Estimates, from a fitted model

# ML-estimated elastic constant c12 [GPa]; ML-estimated thermal conductivity κ [W/(m K)]; ML-estimated average atomic volume [Å^3]
SiPt₃: 200 5.4 14.41
Co₃Ge₇: 62 17.2 14.63
RbLiSeO₄: 20.7 1.38 16.65
Ir2La5Ni3: 57 6.5 23.1
CrCoV: 140 13.0 12.16
Ta₆C₅: 155 26.4 11.78
Tb₁.₉₄Dy₀.₀₆Ti₂S₇: 54 0.92 19.76
MoC: 225 130 10.25
Ta₂WSn: 150 13.7 17.76
ZnCu₂P: 85 22.4 13.88
Li1.31Mg4.69: 19.7 108 22.3
Tb₀.₈Tl₀.₂P (Fm3̄m): 39.1 4.19 23.2
VPd: 78 36.2 14.08
F: 3.57 2.33 15.15
LuGaO3: 123 9.9 11.96
Mo₅O₂Si (I4/mcm): 186 13.2 12.89
Li₆Mn₂C₄SO₁₆: 47.0 1.98 10.67
GdTi₅Si₇: 70 14.2 15.74
CaDy₂: 22.4 16.9 35.8
K₀.₈₅Cs₀.₁₅F: 15.0 2.27 20.3
P₀.₈₄Sb₀.₁₆: 16.0 7.2 20.9
YFe: 46.7 10.7 20.6
Mn2.43Fe0.47Ca0.12Al1.98Sn0.15Si2.85O12: 111 3.70 9.92
Mg₀.₁₈Pt₀.₈₂H₂: 67 20.0 8.72
Fe₃MgNb₂O₉: 131 2.55 10.92